Hf2MnNi9(0001) slab [R-3m] by ML-r2SCAN -> S adsorption energy (r2SCAN) -2.60 eV
CeCoSi(100) slab [P4/nmm] by ML-r2SCAN -> H adsorption energy (r2SCAN) -0.92 eV
Zr3SiC2 [P63/mmc], (0001) surface by ML-r2SCAN -> O adsorption energy (r2SCAN) -3.54 eV
Y5Ni3Ir2 [C2/c], (101) surface by ML-BEEF-vdW, on RPBE's structures -> H adsorption energy (BEEF-vdW) -0.76 eV
Th2Cu2In [P4/mbm], (201) surface by ML-RPBE -> adsorption energy of atomic hydrogen at the GGA-RPBE level -0.67 eV
B3In8MgN8Ni26Pd2(001) slab [Pm] by an ML model of the study of adsorption in HSE06+D4 (starting from r²SCAN's structures) -> CO adsorption energy (HSE06+D4) -1.42 eV
CaCo2ScSn2U2(101) slab [Pnma] by ML-r2SCAN -> F adsorption energy (r2SCAN) -2.82 eV
CuGa(10-12) slab [P63/mmc] by ML-r2SCAN -> H adsorption energy (r2SCAN) 0.00 eV